Output of a DFT surrogate for real and hypothetical materials (not simulated directly):

[ML-DFT (r2SCAN)] W₆₆Ir₆B₂₈ glass (at.%) (remark: a learned potential made the glass): ΔEf = 0.09 eV per atom
[ML-r²SCAN+U] Sr4CaCu4I2O8 (Cmcm): K0 = 74 GPa
[ML-RPBE] (112) tetragonal intermetallic Pd₃Cu surface (I4/mmm): ΔE_CH₃* (RPBE) = 0.87 eV
[ML-DFT (r2SCAN)] Ti6Al2C (P-3m1), (0001) surface: vacuum work function = 4.35 eV